Compound & Space group & Functional & Refractive index \\
\hline
ZrPO₄F & C2/m, no. 12 & ML-DFT-HSE06 & 1.71 \\